{"formula": "non-crystalline Si0.51La0.42Al0.07O1.755", "xc": "an ML model of a learned potential", "mass density [g/cm³]": 4.22}
{"formula": "amorphous S72Mg22Y6 oxide", "xc": "an ML model of a learned potential", "mass density [g/cm³]": 2.98}
{"formula": "non-crystalline Si0.74Al0.15Ti0.11O1.925", "xc": "an ML model of a learned potential", "mass density [g/cm³]": 2.29}
{"formula": "non-crystalline SiYOxNy (Si:Y = 52:48, O:N = 73:27)", "xc": "an ML model of a learned potential", "mass density [g/cm³]": 4.03}
{"formula": "non-crystalline Sr0.55Al0.18Si0.15Y0.12O1.3", "xc": "an ML model of a learned potential", "mass density [g/cm³]": 4.03}
{"formula": "amorphous As45S55", "xc": "an ML model of a learned potential", "mass density [g/cm³]": 3.08}
{"formula": "amorphous Si54La22Mg13Al11 oxide", "xc": "an ML model of a learned potential", "mass density [g/cm³]": 3.44}
{"formula": "amorphous Si97Sc3 oxynitride with 23% N", "xc": "an ML model of a learned potential", "mass density [g/cm³]": 2.49}
{"formula": "amorphous Si62Sr38 oxynitride with 20% N", "xc": "an ML model of a learned potential", "mass density [g/cm³]": 3.38}
{"formula": "amorphous Ga88Sr12 oxide", "xc": "an ML model of a learned potential", "mass density [g/cm³]": 4.24}
{"formula": "non-crystalline ScSiSrOxNy (Sc:Si:Sr = 56:27:17, O:N = 82:18)", "xc": "an ML model of a learned potential", "mass density [g/cm³]": 3.67}
{"formula": "non-crystalline S76Sb9Si15", "xc": "an ML model of a learned potential", "mass density [g/cm³]": 2.26}
{"formula": "amorphous Y71Si29 oxide", "xc": "an ML model of a learned potential", "mass density [g/cm³]": 4.49}
{"formula": "non-crystalline Si0.77Al0.15Mg0.08O1.845", "xc": "an ML model of a learned potential", "mass density [g/cm³]": 2.28}
{"formula": "non-crystalline Ga10Sb45Si15Te30", "xc": "an ML model of a learned potential", "mass density [g/cm³]": 5.39}
{"formula": "amorphous Al62Si30La8 oxynitride with 35% N", "xc": "an ML model of a learned potential", "mass density [g/cm³]": 3.31}
{"formula": "non-crystalline Sb13Se85Si2", "xc": "an ML model of a learned potential", "mass density [g/cm³]": 4.45}
{"formula": "non-crystalline Y0.52Sr0.28Si0.2O1.46", "xc": "an ML model of a learned potential", "mass density [g/cm³]": 4.45}
{"formula": "non-crystalline SiSrScOxNy (Si:Sr:Sc = 80:11:9, O:N = 82:18)", "xc": "an ML model of a learned potential", "mass density [g/cm³]": 2.78}
{"formula": "non-crystalline Ga4Se83Si2Te11", "xc": "an ML model of a learned potential", "mass density [g/cm³]": 4.31}
{"formula": "amorphous Si84La12Y4 oxide", "xc": "an ML model of a learned potential", "mass density [g/cm³]": 2.78}
{"formula": "non-crystalline S58Si12Te30", "xc": "an ML model of a learned potential", "mass density [g/cm³]": 3.26}
{"formula": "amorphous As69Ta31 oxide", "xc": "an ML model of a learned potential", "mass density [g/cm³]": 4.69}
{"formula": "non-crystalline As6Ge29Se65", "xc": "an ML model of a learned potential", "mass density [g/cm³]": 3.99}
{"formula": "non-crystalline As27Ge11Se62", "xc": "an ML model of a learned potential", "mass density [g/cm³]": 4.11}
{"formula": "non-crystalline Ge11S65Si24", "xc": "an ML model of a learned potential", "mass density [g/cm³]": 1.84}
{"formula": "non-crystalline As11Ga12Ge26Te51", "xc": "an ML model of a learned potential", "mass density [g/cm³]": 5.22}
{"formula": "amorphous Al45Y37Si18 oxide", "xc": "an ML model of a learned potential", "mass density [g/cm³]": 3.75}
{"formula": "amorphous Sb37Ga14Te35Se14", "xc": "an ML model of a learned potential", "mass density [g/cm³]": 5.67}
{"formula": "amorphous Ga8Ge6Se86", "xc": "an ML model of a learned potential", "mass density [g/cm³]": 4.16}
{"formula": "amorphous Te13Ti9Se78", "xc": "an ML model of a learned potential", "mass density [g/cm³]": 4.39}
{"formula": "amorphous Si86Al14 oxynitride with 37% N", "xc": "an ML model of a learned potential", "mass density [g/cm³]": 2.64}